Ba3Cd/amorphous HfO2 interface, interfacial oxygen 4.5 nm⁻² by ML-r2SCAN (remark: a learned potential made the glass) -> work of separation W_sep without relaxation 2.84 J/m²
tetragonal Hf3CO8 (space group I-42m, #121), F_O defect, in the growth that favours it most by ML-r2SCAN with HSE06 band edges (remark: further charges may be stable) -> formation energy with the Fermi level at midgap 0.56 eV
trigonal RbPa2P3 (space group P-3m1, #164) by ML-r2SCAN -> estimated bandgap 0.00 eV
BaY4MgTe2As4 (space group P-43m) by ML-r2SCAN+rVV10 -> bulk elastic modulus 59 GPa